Values estimated by a neural network (not calculations).

With ML-HSE, we obtain for MgSnO3 (space group Cmcm) a high-frequency dielectric constant ε_∞ of 3.69.
Calculations on Fe3La (space group P4/mmm) with ML-r²SCAN yield a formation enthalpy of 0.17 eV atom⁻¹.
Calculations on RbNbWO5F2 (space group P21) with ML-HSE yield an estimated energy gap of 4.03 eV.
Calculations on a BaSe(100) (Fm-3m)/K3AuO(110) (Pm-3m) stack with ML-r2SCAN+rVV10 with HSE06 band edges yield a valence band discontinuity ΔE_v (positive if higher in the film) of -0.52 eV.
With ML-r2SCAN+rVV10, we obtain for CdSn4Te5 (space group I4/m) an estimated energy gap of 0.00 eV.
Calculations on Cs3LuZr2O7 (space group P63/mmc) with ML-r²SCAN yield an effective mass of a hole (m*_h) of 3.02 m0.
With ML-r2SCAN+rVV10, we obtain for a dilute Fe solute in As (space group R-3m) a dissolution energy from the elemental solute of 1.23 eV.
Calculations on SbBO4 (space group I41/amd) with ML-r²SCAN yield an effective mass of a hole (m*_h) of 2.08 m0.